# Predictions of a model fitted to DFT for materials that may not exist (not simulated directly)

We ran ML-r²SCAN on a neutral barium vacancy defect in BaPtCu (space group P213, cubic) (in the barium-rich limit) and found that its defect formation enthalpy ΔHf is 2.89 eV.
When a neutral selenium vacancy defect in MgTb2SnSe6 (space group C2/m, monoclinic) (in the selenium-rich limit) is calculated with ML-r²SCAN, the defect formation enthalpy ΔHf is 1.63 eV.
We ran ML-r²SCAN on a neutral zirconium vacancy defect in Zr5Ga4 (space group P63/mcm, hexagonal) (in the zirconium-rich limit) and found that its defect formation enthalpy ΔHf is 2.49 eV.
When a neutral Ni vacancy in Er8Ni5Cu3 (space group Pm-3m) (Ni-rich) is calculated with ML-r²SCAN, the defect formation enthalpy ΔHf is 0.78 eV.
When a neutral gallium vacancy defect in CaZn2Ga4 (space group C2/m, monoclinic) (in the gallium-rich limit) is calculated with ML-r²SCAN, the defect formation enthalpy ΔHf is 0.53 eV.
We ran ML-r2SCAN+rVV10 on a neutral Cu vacancy in CuTi5S10 (space group P-1) (Cu-rich) and found that its defect formation enthalpy ΔHf is 0.58 eV.
We ran ML-r²SCAN on a neutral La vacancy in LaOs2 (space group P63/mmc) (La-rich) and found that its defect formation enthalpy ΔHf is 2.68 eV.
We ran ML-r²SCAN on a neutral tin vacancy defect in SrSn3 (space group Pm-3m, cubic) (in the tin-rich limit) and found that its defect formation enthalpy ΔHf is 0.59 eV.
When a neutral silicon vacancy defect in Mg14SnSi (space group P-6m2, hexagonal) (in the silicon-rich limit) is calculated with ML-r²SCAN, the defect formation enthalpy ΔHf is 0.84 eV.
When a neutral niobium vacancy defect in TaNbMn (space group I4mm, tetragonal) (in the niobium-rich limit) is calculated with ML-r²SCAN, the defect formation enthalpy ΔHf is 3.26 eV.
We ran ML-r2SCAN+rVV10 on a neutral arsenic vacancy defect in ZrTlCu2As3S9 (space group P-1, triclinic) (in the arsenic-rich limit) and found that its defect formation enthalpy ΔHf is 1.65 eV.
We ran ML-r²SCAN on a neutral oxygen vacancy defect in LiSr2AgO4 (space group P4/mmm, tetragonal) (in the oxygen-rich limit) and found that its defect formation enthalpy ΔHf is 1.50 eV.
We ran ML-r²SCAN on a neutral rhodium vacancy defect in AsMgRh (space group P-62m, hexagonal) (in the rhodium-rich limit) and found that its defect formation enthalpy ΔHf is 0.99 eV.
We ran ML-r2SCAN+rVV10 on a neutral calcium vacancy defect in Ca5P4 (space group Cmce, orthorhombic) (in the calcium-rich limit) and found that its defect formation enthalpy ΔHf is 3.85 eV.
We ran ML-r2SCAN+U on a neutral zinc vacancy defect in ZnSm3O8 (space group Iba2, orthorhombic) (in the zinc-rich limit) and found that its defect formation enthalpy ΔHf is 4.52 eV.
We ran ML-r²SCAN on a neutral nitrogen vacancy defect in Hf10Zr7N19 (space group C222, orthorhombic) (in the nitrogen-rich limit) and found that its defect formation enthalpy ΔHf is 3.23 eV.
When a neutral oxygen vacancy defect in K3Li2VS7O26 (space group P42/m, tetragonal) (in the oxygen-rich limit) is calculated with ML-r²SCAN, the defect formation enthalpy ΔHf is 1.24 eV.
We ran ML-r²SCAN on a neutral Si vacancy in FeCoSi (space group Pnma) (Si-rich) and found that its defect formation enthalpy ΔHf is 2.20 eV.
We ran ML-r²SCAN on a neutral silicon vacancy defect in Hf5Rh4Si4 (space group I4/m, tetragonal) (in the silicon-rich limit) and found that its defect formation enthalpy ΔHf is 3.55 eV.
We ran ML-r2SCAN+rVV10 on a neutral O vacancy in SbTaO4 (space group P21/m) (O-rich) and found that its defect formation enthalpy ΔHf is 4.48 eV.
When a neutral carbon vacancy defect in MoTi3C4 (space group R-3m, rhombohedral) (in the carbon-rich limit) is calculated with ML-r²SCAN, the defect formation enthalpy ΔHf is -0.12 eV.
When a neutral Ru vacancy in K2Ru2C12O12·2H2O (space group P21/c) (Ru-rich) is calculated with ML-r2SCAN+rVV10, the defect formation enthalpy ΔHf is 2.23 eV.
We ran ML-r²SCAN on a neutral vanadium vacancy defect in VReCo2B2 (space group Pmn21, orthorhombic) (in the vanadium-rich limit) and found that its defect formation enthalpy ΔHf is 3.36 eV.
When a neutral Cu vacancy in CuAg (space group Pm-3m) (Cu-rich) is calculated with ML-r²SCAN, the defect formation enthalpy ΔHf is 0.54 eV.